Rough figures, taken from calculations and perturbed at random.

With the approximate HSE06 with spin–orbit coupling functional, the energy change on segregation from the bulk for Sn substituting for Si in plane 4 (site 1, 4 Si neighbors) at the a-Hf0.50Si0.50/Si interface, sample 2 works out to about -0.2 eV.
Method: approximate r2SCAN (VASP, relaxed, k points: 4); property: energy change on segregation from the bulk; structure: the Ga-doped a-Ti0.62(Si,Ge)0.38/Si0.5Ge0.5 interface (sample 3, dopant on Si site 1 in layer 1, coordination 3 Ti + 2 Ge + 1 Si); value: -0.60 eV.
Next is Sb in a void on the film side of the a-Ti0.50Si0.50/Si interface (sample 1, site 1, coordinated by 1 Ti and 8 Si), where approximate HSE06 with spin–orbit coupling puts the energy change on segregation from the bulk at about -0.4 eV.
For a system consisting of B for Si in plane 5 (site 8, with 4 Si as neighbours) at a contact of amorphous Ti0.50Si0.50 on Si, wide sample 1, the approximate HSE06 with spin–orbit coupling energy change on segregation from the bulk is about -0.8 eV.
With exchange and correlation described by approximate HSE06 with spin–orbit coupling, the energy change on segregation from the bulk for sample 2 of the As-doped a-Ti0.50Ge0.50/Ge contact (dopant on Ge site 12 of the film, coordination shell of 7 Ti) is -1.4 eV.
